# Estimates from a network trained on simulations for real and hypothetical materials

ML-DFT-r2SCAN gives Ni3CrMoO8(SO4) [P-1] an electron band mass of 15 m₀.